Estimated by a model fitted to DFT

[ML-r²SCAN+rVV10] Pm-3m Cu3Au(110) on Cmc21 SrBi2Ta2O9(100) (remark: this method failed a lab check: work of separation): work per unit area to separate the interface into two free surfaces = 1.31 J/m^2